Surrogate-model predictions for materials that may not exist (not first-principles results)

Task: estimate the ML-r2SCAN meta-GGA result for Fe₂SeSF₁₄ (space group I4₁/a).
Answer: hole mass 19.2 m_e

Task: estimate the ML-r2SCAN meta-GGA result for LiTi₂Ir (space group P4/nmm).
Answer: plasma frequency 2.85 eV

Task: estimate the ML-r2SCAN meta-GGA result for Pb₂NbS₂(MoS₃)₂F (space group P2₁).
Answer: static dielectric constant 19.2

Task: estimate the ML-r2SCAN+rVV10 result for Al (111) on a C-terminated Ti₃AlC (111) substrate (remark: this method failed a lab check).
Answer: work of separation 3.29 J/m²

Task: estimate the ML model of a dielectric-dependent hybrid + spin-orbit coupling result for β-Al₀.₂₅In₀.₂₅Ga₁.₅O₃/β-AlₓIn₁₋ₓGaO₃ (x = 0.5) on β-Al₀.₇₅Ga₁.₂₅O₃(010) (remark: this method failed a lab check).
Answer: hole barrier from the first layer into the second -0.21 eV

Q: What does an ML model of a dielectric-dependent hybrid + spin-orbit coupling give for SrₓCa₁₋ₓSnO₃ (x = 0.5)/K₀.₅Ag₀.₅Nb₀.₇₅Sb₀.₂₅O₃ on SrTiO₃(001) (remark: this method failed a lab check)?
A: The hole barrier from the first layer into the second is -0.90 eV.

Task: estimate the ML-r2SCAN meta-GGA result for the KHoMo₂O₈(0 0 1) surface (space group C2/c) (from the bulk band edges) (remark: 4f levels left out).
Answer: ionization energy 7.70 eV

Q: What does ML-r2SCAN meta-GGA give for the a-SiO₂/a-HfO₂ interface with Ho–Pr oxide interlayer (cation ratio 75:25) (remark: a learned potential made the glass; this method failed a lab check; the HfO2 is largely crystalline)?
A: The threshold shift is -0.417 V.

Task: estimate the ML-RPBE result for the (010) surface of AuCo2In5 (space group Immm).
Answer: adsorption energy of N by RPBE 0.92 eV

Task: estimate the ML-r2SCAN+U+rVV10 result for LiHgO₂ (space group I4₁/amd).
Answer: shear modulus 29.4 GPa

Q: What does ML-r2SCAN with HSE06's shift give for amorphous silicon titanium oxynitride (Si₀.₈₉Ti₀.₁₁O₀.₄₆₁N₁.₀₂₆) (remark: a learned potential made the glass; this method failed a lab check)?
A: The estimated Tauc gap is 3.45 eV.

Task: estimate the ML-r2SCAN+rVV10 result for a rhombohedral GeTe (11-20)/Ca₂ZnN₂ (001) junction (remark: this method failed a lab check).
Answer: work of separation 0.71 J/m²